Task: estimate the ML-r2SCAN+U result for Ca2AlVO6 [P21/c].
Answer: maximum sphere-projected spin moment 0.90 μ_B

Task: estimate the ML-r2SCAN+rVV10 result for AgCrSnTe₄ [P4/nmm].
Answer: maximum sphere-projected spin moment 3.15 μ_B